Approximate values: calculated results with some random noise added.

At the approximate r2SCAN+rVV10 with HSE06 band edges level, the conduction-band edge of the top layer above that of the bottom layer for a BiOBr/Sb<sub>2</sub>Te<sub>2</sub>Se van der Waals heterostructure is 0.1 eV.
Approximate PBE0 | the lanthanum–nitrogen complex (La<sub>Zr</sub>–N<sub>O</sub>) in monoclinic ZrO<sub>2</sub> (P2<sub>1</sub>/c, No. 14) | binding energy E<sub>b</sub> ((La<sub>Zr</sub>–N<sub>O</sub>)<sup>•••</sup> from La<sub>Zr</sub>′ + N<sub>O</sub><sup>••••</sup>, positive = bound) | about 1.2 eV
For Ta<sub>2</sub>O<sub>5</sub>(100) covered by Ni(001) (remark: this method failed a lab check: a work of adhesion's change between two substrates), we find the approximate r2SCAN+rVV10 interfacial cleavage energy to be 1.46 J m⁻².
For the binding energy E<sub>b</sub> (neutral pair from neutral constituents, positive = bound) of the tin–hydrogen complex (Sn<sub>Ga</sub>–H<sub>i</sub>) in InGaZnO<sub>4</sub> (P2/m, No. 10, an ordered alloy), approximate HSE06 hybrid DFT yields about -0.12 eV.
When Nb on W's site next to a vacancy of S in 2H-WS2 (P63/mmc) is treated with approximate HSE06 hybrid DFT, the binding energy E<sub>b</sub> (p-type limit, E<sub>F</sub> = E<sub>v</sub>, positive = bound) is about 0.1 eV.
With approximate r2SCAN+rVV10, the work of separation (WoS) for hexagonal Hf<sub>5</sub>Ge<sub>3</sub>(0001)/fluorite CaF<sub>2</sub>(111) (remark: this method failed a lab check: work of separation) is about 1.33 J m⁻².
Estimated vacancy formation energy for Al migration by the vacancy mechanism in Ru (P63/mmc, hcp, on Ru's site, paired with a vacancy of Ru) (approximate r2SCAN meta-GGA): about 2.88 eV.
For the niobium–vacancy complex (Nb<sub>Hf</sub>–V<sub>O</sub>) in monoclinic HfO<sub>2</sub>, the trap level E<sub>t</sub> − E<sub>v</sub> (+/0) at the approximate HSE06 hybrid DFT level of theory is about 3.97 eV.
For reference, the approximate r2SCAN meta-GGA energy change on moving the impurity from bulk germanium to the interface for carbon substituted for germanium or silicon at the interface of Ge grown on Si(111) (0.65×10¹⁴ per cm²) is about -0.15 eV.
According to approximate HSE06 hybrid DFT, the energy difference, interfacial interstitial minus principal interface site for a substitutional N impurity (Ge or Si site) at the Si<sub>0.5</sub>Ge<sub>0.5</sub>-on-Si(001) interface (1.69×10¹⁴ per cm²) (remark: another sort of site lies lower; the alloy is an ordered stand-in) equals -0.1 eV.
Approximate r2SCAN+rVV10 with HSE06 band edges puts the valence-band edge of the film above that of the substrate for the rock-salt LiI(100)/orthorhombic Ag<sub>2</sub>SO<sub>4</sub>(001) heterojunction at about 0.6 eV.
Property: trap depth E<sub>c</sub> − E<sub>t</sub> (2+/+); system: titanium at the zirconium position in monoclinic ZrO<sub>2</sub> (remark: the host may rearrange around Ti_Zr(+2)); approximate HSE06 hybrid DFT value: 4.88 eV.
The entry for the rhombohedral AgScO<sub>2</sub>(01-12)/cubic BeSe(100) heterojunction records the approximate r2SCAN+rVV10 with HSE06 band edges conduction-band edge of the film above that of the substrate as -1.28 eV.
Entry for the GaP/Si(001) interface containing Br interstitials (0.84×10¹⁴ per cm²): approximate r2SCAN meta-GGA interface segregation energy with respect to a bulk-like site in GaP = -0.3 eV.
The predicted band offset shift (Ge − Si<sub>0.25</sub>Ge<sub>0.75</sub>) for C_Ge or C_Si at the Ge/Si<sub>0.25</sub>Ge<sub>0.75</sub>(001) heterointerface (0.79×10¹⁴ per cm²) (remark: the alloy is an ordered stand-in), using approximate r2SCAN meta-GGA, is about 0.01 eV.
Within approximate r2SCAN (Ansatz, relaxing), the GB segregation energy E<sub>seg</sub> per defect for the Ru (10-13) grain boundary (structure 2) with vacancies at the loose and tight sites in a 2-fold supercell comes to about -1.17 eV.
Applied to Al<sub>0.25</sub>Ga<sub>0.75</sub>N on (0001) GaN with S substitution for N at the interface (2.85×10¹⁴ per cm²), approximate r2SCAN meta-GGA gives the interface segregation energy with respect to a bulk-like site in Al<sub>0.25</sub>Ga<sub>0.75</sub>N as -0.10 eV.
